Please note that all values here are machine-learned estimates of the indicated method's results, not actual calculations or measurements. Some random noise has been added.

With estimated r2SCAN, the interfacial dopant segregation energy for an extra Na atom between lattice sites at the boundary between Si(111) and a film of TiAl3 (D022) (remark: an idealized interface) is -2.2 eV.
The short answer is that the estimated r2SCAN+rVV10 work of separation for the TiN(001)/rock salt-type HfC(001) boundary decorated with 9.3 atoms of Cl per square nanometre (remark: this method has passed no lab check, and failed one on pairs that react) is 1.0 J/m².
Estimated defect binding energy (pair and separate parts all uncharged, positive means bound) for a defect pair in α-Al2O3 with a single Ru interstitial next to the Ba-on-Al substitution (estimated HSE06): about 6.6 eV.
Applied to a layer of Co(0001) on a substrate of baddeleyite-type ZrO2(001) with 9.9 atoms of F per square nanometre sandwiched between them (remark: not checked against measurements), estimated r2SCAN gives the work of separation as 1.1 J/m2.
